According to ML-r2SCAN meta-GGA, VPd$_4$Rh$_4$ (I4/mmm, tetragonal) has a G-modulus of 99 GPa.

At the ML-r²SCAN with HSE06's shift level, amorphous ZrO$_2$-Nb$_2$O$_5$-Bi$_2$O$_3$ (17.7 mol% Nb$_2$O$_5$ and 8.9 mol% Bi$_2$O$_3$, balance ZrO$_2$) (remark: a learned potential made the glass; this method failed a lab check) shows a predicted Tauc optical gap of 4.1 eV.

According to ML-HSE06 hybrid DFT, the (100) surface of Sr3BCNBr2 (Pnma) (from the bulk band edges) has an ionization potential (IP) of 4.9 eV.

According to ML-r2SCAN meta-GGA, Zr$_2$Ge$_3$Si (Pmma, orthorhombic) has a formation enthalpy of -0.6 eV atom⁻¹.

At the ML-r2SCAN meta-GGA level, S in Ni at 750 K shows a GB segregation free energy of -1.2 eV.

At the ML-r2SCAN meta-GGA level, a Mg$_6$Zn$_2$MoSe$_{10}$(10$\bar{1}$) slab (P$\bar{1}$, triclinic) shows an ionization potential (IP) of 5.1 eV.

According to ML-r²SCAN+rVV10, ML HfS$_2$ in contact with Ta (110) has an unrelaxed work of separation W$_{sep}$ of 2.5 J m-2.

According to ML-r²SCAN+U+rVV10 and HSE06, Ce3Np2In6Br21 (P-1) has a static relative permittivity of 13.

At the ML-r²SCAN+rVV10 with HSE06 band edges level, an Immm Nb$_3$B$_4$ (101) contact on Pnma Zr$_3$N$_4$ (100) (remark: this method failed a lab check) shows an electron Schottky barrier of 0.2 eV.

According to ML-r²SCAN with HSE06 band edges, P on C's site in Ca4Te2CN3 (C2/m) (remark: further charges may be stable) has an ε(1+/0) − E$_v$ of 0.5 eV.

At the ML-r²SCAN+rVV10 level, LaGaSn$_2$P$_8$ (P2$_1$/m, monoclinic) shows a G-modulus of 34 GPa.

According to ML-r2SCAN meta-GGA, the (110) surface of Sr(H2AsO2)2 (C2/c) has a surface formation energy of 0.2 J m-2.